ML-r2SCAN+rVV10 gives GaPN2F18 (P-3) (remark: without LO-TO splitting) a highest Γ-point phonon frequency of 1420 1/cm. ML-RPBE predicts that the (010) Ti$_2$Mn$_{21}$Cr$_{10}$Ge$_{11}$ surface (Cm) has an E$_{ad}$ of N using RPBE of -1.58 eV. ML-r2SCAN with HSE06 band edges gives $\mathrm{Al_{Ge}}$ in MgGeO$_3$ (C2/c) (remark: further charges may be stable) an E(-1/0) - E$_{VBM}$ of 1.38 eV. ML-r2SCAN+rVV10 with HSE06 band edges predicts that F-43m AlAs(110) on P-3m1 SrMg2N2(0001), fit 2 has a VBM of AlAs relative to SrMg$_2$N$_2$ of -0.08 eV. ML-DFT (r2SCAN) gives Rh$_3$Pd$_2$Pt$_4$ (C2/m) a predicted bandgap of 0.00 eV. ML-DFT (r2SCAN) gives a stack with a mixed oxide of rubidium (75%) and terbium (25%) between amorphous SiO$_2$ and amorphous HfO$_2$ (remark: a learned potential made the glass; this method failed a lab check; the HfO2 is largely crystalline) a V$_t$ shift of -1.712 V. ML-hybrid DFT (HSE06) predicts that CsEuBi (P4/nmm) has a predicted bandgap of 1.44 eV. ML-r2SCAN+rVV10 with HSE06 band edges predicts that the rock-salt KF (100)/columbite CaNb$_2$O$_6$ (100) interface has a VBM of KF relative to CaNb$_2$O$_6$ of -2.00 eV. ML-RPBE predicts that the (001) surface of Y5GaS5 (C2/m) has an E$_{ad}$ of N using RPBE of -0.29 eV. an ML model of the study of adsorption in HSE06 (starting from r2SCAN's structures) predicts that the (010) Fe$_6$ZnP$_4$ surface (Amm2) has a ΔE$_{ads}$(OH) at the HSE06 level of -0.65 eV. ML-DFT (r2SCAN) gives Sc$_{12}$Ag$_{10}$B$_6$Sb$_3$F$_8$ (P4mm) a bulk modulus B of 103 GPa. ML-DFT (r2SCAN) predicts that a-La$_2$O$_3$–Y$_2$O$_3$–MgO (33.3 mol% La$_2$O$_3$, 33.3 mol% Y$_2$O$_3$, 33.3 mol% MgO) (remark: a learned potential made the glass) has a predicted band gap including tail states of 3.79 eV. ML-DFT (r2SCAN) predicts that Ba$_5$La$_5$Mn$_2$Ru$_4$Au$_2$ (Pm) has a shear modulus of 11.9 GPa. ML-DFT (r2SCAN) predicts that PtHf8 (I4/mmm) has a predicted bandgap of 0.00 eV. ML-DFT (r2SCAN) predicts that CsBe$_2$(BO$_3$)Cl$_2$ (R32) has a high-frequency dielectric constant of 2.38. ML-r2SCAN+rVV10 gives a-Ga$_2$O$_3$–ZnO–MgO (25.8 mol% Ga$_2$O$_3$, 41.5 mol% ZnO, 32.7 mol% MgO) (remark: a learned potential made the glass) a density (d) of 4.75 g/cm^3. ML-DFT (r2SCAN) predicts that CaRh$_2$Si$_2$ (I4/mmm) (remark: without LO-TO splitting) has a highest Γ-point phonon frequency of 392 1/cm. ML-DFT (r2SCAN) predicts that Sc$_4$Ta$_2$B$_6$N$_3$ (P$\bar{3}$m1) has a shear modulus of 208 GPa. ML-hybrid DFT (HSE06) predicts that AgMgCoO$_4$ (Pnma) has a predicted bandgap of 1.57 eV. ML-r2SCAN+rVV10 with HSE06 band edges gives $\mathrm{Cl_{S}}$ in Hf$_2$PtS$_6$ (C2/m) (in the growth regime where the defect forms most readily) (remark: further charges may be stable) a defect formation energy E^f for a mid-gap Fermi level of 0.46 eV. ML-hybrid DFT (HSE06) predicts that the (100) Mg$_3$BeS$_4$ surface (P$\bar{4}$3m) (from the bulk band edges) has a valence band maximum below the vacuum level of 6.68 eV. ML-r2SCAN+rVV10 predicts that a-Si$_{0.58}$La$_{0.29}$Mg$_{0.13}$O$_{0.61}$N$_{0.74}$ (remark: a learned potential made the glass) has an elastic modulus of 120 GPa. ML-DFT (r2SCAN) predicts that the interface between largely disordered PbY and a-ZrO$_2$, with 7 interfacial O atoms per nm² (remark: a learned potential made the glass) has an unrelaxed work of adhesion of 3.88 J m-2. ML-DFT (r2SCAN) gives a-Ta$_{0.46}$Si$_{0.41}$Ge$_{0.13}$O$_{1.02}$N$_{0.8}$ (remark: a learned potential made the glass) a zero-frequency dielectric constant of 13.2. ML-r2SCAN+rVV10 gives Am$_3$As$_2$Te (C2/m) a predicted bandgap of 0.00 eV. ML-r2SCAN+rVV10 gives the (10$\bar{1}$1) Rb$_3$K$_3$Hg$_4$Sn$_3$Se$_{13}$ surface (R3m) a surface formation energy of 0.35 J m-2. ML-HSE06 on a learned potential's paths predicts that interstitial In ($\mathrm{In_{i}}$) diffusion in InZrSbO$_6$ (P$\bar{3}$1c) (ion charge: 2, path: the easiest) has a diffusion energy barrier of 1.84 eV. ML-DFT (r2SCAN) gives Ta3Tc on amorphous Al2O3 (remark: a learned potential made the glass; this method failed a lab check) an eWF of 3.91 eV. ML-r2SCAN+rVV10 gives RbLiBaCl4 (P21/m) a predicted bandgap of 5.66 eV. ML-DFT (r2SCAN) predicts that In$_2$Ti$_6$Ge$_2$O(PO$_4$)$_{12}$ (R$\bar{3}$) has a directionally averaged lattice thermal conductivity κ$_l$ at 300 K for a monoisotopic composition (Peierls–Boltzmann equation, r2SCAN) of 1.65 W/(m·K). an ML model of the study of a defect (r2SCAN+rVV10, against HSE06's band edges) predicts that $\mathrm{In_{Sn}}$ in RhSnCl$_5$ (P2$_1$2$_1$2$_1$) (remark: further charges may be stable) has an energy of formation of the defect with the Fermi energy at the gap centre, in the growth limit that favours it of 1.38 eV. ML-r2SCAN+rVV10 predicts that CsFe$_2$(AsO$_4$)(TeO$_4$)$_2$ (Pmna) has a bulk modulus B of 55 GPa.